Formula & Space group & Functional & Result \\
\hline
Ge$_{3}$Hf$_{2}$Sn & Amm2, #38 & ML-r2SCAN & volume 19.0 Å³ per atom \\
BrF$_{2}$K$_{3}$ & P1, #1 & ML-r2SCAN+rVV10 & distance to the next conduction band 1.93 eV \\
Sc2PdGe2 & P4/mbm & ML-r2SCAN & resistivity times mean free path 22.3 ×10⁻¹⁶ Ω m² \\
Sb$_{8}$SrY$_{2}$ & P4/mmm, #123 & ML-r2SCAN & lowest plasma frequency 4.02 eV \\
AlB$_{2}$Mo$_{2}$ & P4/mbm, #127 & ML-r2SCAN & highest plasma frequency 5.28 eV \\
Sc3PdBi8 & R3m & ML-r2SCAN & resistivity times mean free path along worst axis 34.8 ×10⁻¹⁶ Ω m² \\
LaLu$_{2}$Sc$_{3}$Se$_{18}$Y$_{6}$ & R3, #146 & ML-r2SCAN+rVV10 & distance to the next conduction band 0.00 eV \\
Fm-3m Rh(111) on Pm-3m La3Pd(111) & - & ML-r2SCAN+rVV10 & contact potential 2.10 eV \\